Estimates for ideal, clean interfaces

Within estimated r²SCAN+rVV10, cubic ZrRu(110) with a cubic Ti2C(110) overlayer is found to have a W_sep of 3.5 J/m².

Within estimated r²SCAN+rVV10, CsCl-type PrCd(111) with an α-Al(111) overlayer is found to have a W_sep of 2 J/m².

Fm-3m PtIn2(111) on P6/mmm ThIr5(0001) was studied in estimated r²SCAN+rVV10, where its W_sep equals 3.1 J/m².

rhombohedral Pt3Te4(0001) with a rhombohedral Ti5Al2C3(0001) overlayer was studied in estimated r²SCAN+rVV10, where its W_sep equals 2.7 J/m².

hcp Os(10-11) with a rhombohedral Y2C(10-14) overlayer was studied in estimated r²SCAN+rVV10, where its W_sep equals 3.4 J/m².

rhombohedral CuAlO2(01-12) with a cubic Ge(110) overlayer was studied in estimated r²SCAN+rVV10, where its W_sep equals 0.7 J/m².

I4/mmm Th2N2Te(101) on Pnma BaCu2S2(101) was studied in estimated r²SCAN+rVV10, where its W_sep equals 1.1 J/m².

Within estimated r²SCAN+rVV10, P-3m1 Rb2PtC2(10-10) on R-3 BaSnF6(10-10) is found to have a W_sep of 0.4 J/m².

Within estimated r²SCAN+rVV10, CrB-type NiB(111) with a fcc Au(110) overlayer is found to have a W_sep of 2.5 J/m².

Within estimated r²SCAN+rVV10, antifluorite Rh2P(111) with an orthorhombic ScGe(010) overlayer is found to have a W_sep of 2.6 J/m².

Within estimated r²SCAN+rVV10, cubic FeSi(100) with a tetragonal Ba2PbO4(001) overlayer is found to have a W_sep of 2.4 J/m².

Within estimated r²SCAN+rVV10, cubic Y2O3(110) with a chalcopyrite CuBS2(101) overlayer is found to have a W_sep of 1.4 J/m².

Within estimated r²SCAN+rVV10, zircon-type NbBO4(100) with a monoclinic Sr2Ru3O10(100) overlayer (remark: this method failed a lab check: work of separation) is found to have a W_sep of 0.8 J/m².

Within estimated r²SCAN+rVV10, Cmc21 ZrGeTe4(010) on I4/mmm Sr3Ti2O7(001) is found to have a W_sep of 0.3 J/m².

Fm-3m CaTe(100) on P-3m1 HfS2(0001) was studied in estimated r²SCAN+rVV10, where its W_sep equals 0.3 J/m².

Within estimated r²SCAN+rVV10, α-Pt2Si(100) with a hexagonal Ho(0001) overlayer is found to have a W_sep of 4.1 J/m².

the AgMg(110)–Si2N2O(010) interface was studied in estimated r²SCAN+rVV10 (remark: this method failed its lab check), where its W_sep equals 1.7 J/m².

the Ag(001)–KBr(110) interface was studied in estimated r²SCAN+rVV10 (remark: this method failed a lab check: a work of adhesion's change between two substrates), where its W_sep equals 0.4 J/m².

Pnma LaScO3(001) on Pnma Sr3GeO(100) was studied in estimated r²SCAN+rVV10, where its W_sep equals 0.8 J/m².

cubic YB12(100) with a cubic Nb3Ge(100) overlayer was studied in estimated r²SCAN+rVV10, where its W_sep equals 5.3 J/m².

Within estimated r²SCAN+rVV10, orthorhombic NiGe(001) with a cubic Pd3Sn(110) overlayer is found to have a W_sep of 3.2 J/m².

Within estimated r²SCAN+rVV10, cubic GaSb(110) with a tetragonal Mo5Ge3(110) overlayer (remark: this method failed a lab check: work of separation) is found to have a W_sep of 2.2 J/m².

Within estimated r²SCAN+rVV10, half-Heusler LiAlSi(100) with a bcc Cs(100) overlayer (remark: this method failed a lab check: work of separation) is found to have a W_sep of 1.1 J/m².

monoclinic HfO2(10-1) with a hexagonal Cr2AlC(0001) overlayer was studied in estimated r²SCAN+rVV10 (remark: this method failed a lab check: work of separation), where its W_sep equals 2 J/m².